- CaCuSe₂ (Pna2₁, No. 33), antisite calcium on the selenium sublattice, at the defect's most favorable μ limit: ML-r²SCAN with HSE06 band edges (remark: further charges may be stable) formation energy (EF = Eg/2) 3.0 eV
- BaHf₄(PO₄)₆ (R3̄, No. 148): ML-DFT-r2SCAN (remark: without LO-TO splitting) highest optical phonon frequency at Γ 1232 cm⁻¹
- a-Fe₈WB: ML-DFT-r2SCAN (remark: a learned potential made the glass; the modulus is about 15% above a fully relaxed glass's) Young modulus 161 GPa
- RuZn₃/GaAs (001) interface: ML-DFT-r2SCAN specific interface energy γi 0.9 J m-2
- NbOF₃ (2L): ML-r²SCAN+rVV10 (remark: this method failed a lab check) W_sep 0.34 J m-2
- CoRuAlSi₂ (P3m1, No. 156), Si and Ru on each other's sites, charge: 0: ML-DFT-r2SCAN close anti-site pair energy 2.0 eV
- SnTa₂S₆ (C2/c, No. 15), tin hopping between interstitial positions, ion charge: 2, path: the easiest: ML-HSE06 on a learned potential's paths activation energy for migration 0.7 eV
- TiMn₂VCu₂O₈(001) (Cc, No. 9), from the bulk band edges: ML-DFT-HSE06 valence band maximum below the vacuum level 5.6 eV
- Pd₄Rh₉Ge₅ (R3̄m, No. 166): ML-DFT-r2SCAN intrinsic resistivity at 300 K 43 uOhm cm
- SnSm₂ZnSe₅ (I4/mcm, No. 140): ML-DFT-HSE06 (remark: 4f levels left out) predicted band gap 1.0 eV
- In₀.₅Ga₀.₅As/In₀.₈₁₂₅Ga₀.₁₈₇₅As₀.₇₅P₀.₂₅ heterojunction grown on InP(001): ML-HSE06 with spin–orbit coupling (remark: this method failed a lab check) conduction band offset Ec(In₀.₈₁₂₅Ga₀.₁₈₇₅As₀.₇₅P₀.₂₅) − Ec(In₀.₅Ga₀.₅As) 0.0 eV
- Nb₃SBr₇ (2L): ML-r²SCAN+rVV10 (remark: this method failed a lab check) W_sep 0.25 J m-2
- In₀.₁₂₅Ga₀.₈₇₅As/Si₀.₂₅Ge₀.₇₅ heterojunction grown on GaP(001): ML-HSE06 with spin–orbit coupling (remark: this method failed a lab check) conduction band offset Ec(Si₀.₂₅Ge₀.₇₅) − Ec(In₀.₁₂₅Ga₀.₈₇₅As) -0.1 eV
- P-doped Ni at 550 K: ML-DFT-r2SCAN Gibbs energy of GB segregation -1.1 eV
- Zr₂ZnSi (P2₁/m, No. 11): ML-DFT-r2SCAN predicted band gap 0.0 eV
- AgLaF₄(102) (P4/mmm, No. 123), from the bulk band edges: ML-DFT-HSE06 valence band maximum below the vacuum level 7.2 eV
- K/β-Ga₂O₃ (100) interface: ML-r²SCAN with HSE06 band edges (remark: this method failed a lab check) electron Schottky barrier -0.1 eV
- C2O2Cl2Br2 (P212121): ML-r²SCAN+rVV10 E_form -0.5 eV per atom
- ZrAgAl₂ (P4/mmm, No. 123): ML-DFT-r2SCAN (remark: without LO-TO splitting) highest optical phonon frequency at Γ 311 cm⁻¹
- Bi₂Ge₂S₅ (P3̄m1, No. 164): ML-r²SCANh high-frequency dielectric constant ε∞ 16
- non-crystalline SnGeTeSe (atomic ratio Sn:Ge:Te:Se = 42:4:18:36): ML-r²SCAN with HSE06's shift (remark: a learned potential made the glass; this method failed a lab check) predicted optical band gap Eg from the Tauc plot 0.7 eV
- antifluorite potassium telluride(331), from the bulk band edges: ML-r²SCAN+rVV10 valence band maximum below the vacuum level 4.2 eV
- non-crystalline SiC:H (16 at.% Si, 43 at.% C and 41 at.% H, 1.830 g/cc): ML-r²SCAN+rVV10 (remark: a learned potential made the glass) Young modulus 89 GPa
- K₆Be₃GaSi₃Se₁₄ (C2, No. 5): ML-DFT-HSE06 predicted band gap 1.5 eV